{"formula": "Lu4NbCrTc6Ge2N2", "sg": "P4/mmm", "xc": "ML-r2SCAN meta-GGA", "orientation-averaged linear expansion coefficient α(300 K) [10⁻⁶/K]": 7.4}
{"formula": "LiCuSc2Se4", "sg": "Pm", "case": "Se vacancy (V_Se), in the growth that favours it most", "xc": "ML-r2SCAN with HSE06 band edges", "remark": "further charges may be stable", "formation energy with the Fermi level at midgap [eV]": 2.78}
{"formula": "Cs2Y2PaGa3Se10", "sg": "P-1", "case": "at 300 K", "xc": "ML-r2SCAN+rVV10", "κ_lat without phonon-isotope scattering [W/(m K)]": 0.78}
{"formula": "cubic Au (110) on top of trigonal SnSe2 (0001)", "xc": "ML-r2SCAN+rVV10", "remark": "this method failed a lab check", "interface separation energy [J/m2]": 0.91}
{"formula": "amorphous 89.5SiO2–5.3Y2O3–5.3MgO (mol%)", "xc": "ML-r2SCAN meta-GGA", "remark": "a learned potential made the glass", "formation energy per atom [eV per atom]": -2.99}
{"formula": "Ca2Nb2O7", "sg": "Ima2", "xc": "ML-r2SCAN meta-GGA", "static dielectric constant ε_0": 61.9}
{"formula": "MnGaAs2", "sg": "C2/m", "xc": "ML-r2SCAN meta-GGA", "ΔE_f [eV per atom]": -0.28}
{"formula": "AgSn12Ge3Ir12Ru4", "sg": "I4/mmm", "xc": "ML-r2SCAN meta-GGA", "ħω_p (r²SCAN) [eV]": 3.35}